ML-DFT (r2SCAN) gives orthorhombic Y6Mg2Ge3Pt (Immm) an intrinsic resistivity at 300 K of 93 micro-ohm cm.

ML-DFT (r2SCAN) gives tetragonal CuLa5 (P4/mmm) an intrinsic resistivity at 300 K of 99 micro-ohm cm.

ML-DFT (r2SCAN) gives hexagonal Ni9Sb6As2Sn (P6/mmm) an intrinsic resistivity at 300 K of 18.1 micro-ohm cm.

ML-DFT (r2SCAN) gives monoclinic GeMo18Ir (P2_1/m) an intrinsic resistivity at 300 K of 34.5 micro-ohm cm.

ML-DFT (r2SCAN) predicts that Sc4NiPt3 (Pmmm) has an intrinsic resistivity at 300 K of 12.4 micro-ohm cm.

ML-PBEsol + spin-orbit coupling predicts that hexagonal Pt5Ca (P6/mmm) has an intrinsic resistivity at 300 K of 20.2 micro-ohm cm.

ML-DFT (PBEsol) predicts that hexagonal PtW2C (P6_3/mmc) has an intrinsic resistivity at 300 K of 23.9 micro-ohm cm.

ML-DFT (PBEsol) predicts that monoclinic Ni2MgY6La6Se13 (Pm) has an intrinsic resistivity at 300 K of 90 micro-ohm cm.